Estimated by a model fitted to DFT

{"compound": "monoclinic HfO2", "space_group": "P21/c", "system": "Ba on Hf's site next to Re on Hf's site", "method": "ML-estimated HSE06 hybrid DFT", "remark": "shallow levels aren't counted", "double donor level (2+/+) above E_v [eV]": 0.72}